* ordered VIn1.5Ga0.5GeTe2Au (space group P-1): ML-r²SCAN formation energy per atom -0.3 eV/atom
* ordered CaW0.5Mo0.5O4 (space group I-4): ML-r²SCAN formation energy per atom -2.8 eV/atom